Estimates from a network trained on simulations for materials that may not exist (not first-principles results):

Calculations on BaTe₂(101) on hexagonal GaN(112̄0) with ML-r2SCAN+rVV10 with HSE06 band edges yield a VBO (BaTe₂ − GaN) of 1.64 eV.
With ML-r2SCAN+rVV10 with HSE06 band edges, we obtain for GaS(0001) on Na₂S(111) a VBO (GaS − Na₂S) of -1.08 eV.
With ML-r2SCAN+rVV10 with HSE06 band edges, we obtain for SrCO₃(001) on ferroelectric orthorhombic ZrO₂(100), lattice match 2 a VBO (SrCO₃ − ZrO₂) of 0.31 eV.
With ML-r2SCAN+rVV10 with HSE06 band edges, we obtain for In₄Sn₃O₁₂(011̄) on CaMnO₃(001) a VBO (In₄Sn₃O₁₂ − CaMnO₃) of -0.21 eV.
Calculations on cubic C(100) on Sc₂Te₃(001) with ML-r2SCAN+rVV10 with HSE06 band edges yield a VBO (C − Sc₂Te₃) of -1.15 eV.
Calculations on Sr₂ZnN₂(110) on GaAs(100), lattice match 2 with ML-r2SCAN+rVV10 with HSE06 band edges yield a VBO (Sr₂ZnN₂ − GaAs) of -1.09 eV.
With ML-r2SCAN+rVV10 with HSE06 band edges, we obtain for MgS(100) on NaBr(100), lattice match 2 a VBO (MgS − NaBr) of 1.20 eV.
Calculations on Ba₂HfS₄(001) on ScN(100) with ML-r2SCAN+rVV10 with HSE06 band edges yield a VBO (Ba₂HfS₄ − ScN) of -1.08 eV.
Calculations on NaCl(110) on InSb(111)A with ML-r2SCAN+rVV10 with HSE06 band edges yield a VBO (NaCl − InSb) of -4.19 eV.
With ML-r2SCAN+rVV10 with HSE06 band edges, we obtain for Fm-3m NaF(100) on P63/mmc YCuO2(11-20) a VBO (NaF − YCuO₂) of -4.47 eV.
Calculations on F-43m ZnS(110) on P63/mmc MoTe2(0001) with ML-r2SCAN+rVV10 with HSE06 band edges yield a VBO (ZnS − MoTe₂) of -1.56 eV.
With ML-r2SCAN+rVV10 with HSE06 band edges, we obtain for AlP(110) on CuBSe₂(110) a VBO (AlP − CuBSe₂) of -0.77 eV.
With ML-r2SCAN+rVV10 with HSE06 band edges, we obtain for Si₃Ge(112) [diamond structure (110)] on FeSi(100) a VBO (Si₃Ge − FeSi) of 0.42 eV.
With ML-r2SCAN+rVV10 with HSE06 band edges, we obtain for monoclinic Al₂O₃(100) on BaZrO₃(100) a VBO (Al₂O₃ − BaZrO₃) of -0.08 eV.
Calculations on cubic ZnS(110) on cubic PbTiO₃(110) with ML-r2SCAN+rVV10 with HSE06 band edges yield a VBO (ZnS − PbTiO₃) of 0.97 eV.
Calculations on Ca₂Ta₂O₇(110) on Te₃SeO₈(001) with ML-r2SCAN+rVV10 with HSE06 band edges yield a VBO (Ca₂Ta₂O₇ − Te₃SeO₈) of 0.94 eV.